# Estimates from a network trained on simulations for known or invented materials (not simulated directly)

We ran an ML model of a dielectric-dependent hybrid with spin–orbit coupling on a Ba0.5Pb0.5Hf0.75Sn0.25O3/SrxCa1−xZrO3 (x = 0.5) heterostructure, (001) orientation, at the in-plane lattice constant of KTaO3 (remark: this method failed a lab check) and found that its electron barrier from the first layer into the second is 1.16 eV.

We ran ML-r2SCAN on Ba8Zn3In8NiN16 (P422, No. 89) and found that its predicted band gap is 0.58 eV.